ML estimates for materials that may not exist (not simulated directly).

With ML-HSE06 + spin-orbit coupling, we obtain for an In0.6875Al0.3125As0.75Sb0.25/GaSb heterostructure grown on InAs0.3125Sb0.6875(001) a predicted first layer's gap of 0.214 eV. With ML-HSE06 + spin-orbit coupling, we obtain for an Al0.125Ga0.875As0.125P0.875/In0.375Al0.4375Ga0.1875P heterostructure grown on GaAs0.375P0.625(001) a predicted first layer's gap of 2.05 eV. With ML-HSE06 + spin-orbit coupling, we obtain for Al0.875Ga0.125As0.875P0.125/Al0.9375Ga0.0625As0.5Sb0.5 on AlAs0.875Sb0.125(001) a predicted first layer's gap of 1.84 eV. Calculations on a GaAsP (P fraction 0.0625)/AlGaAs (Al fraction 0.9375) heterostructure grown on GaP(001) with ML-HSE06 + spin-orbit coupling yield a predicted first layer's gap of 1.50 eV.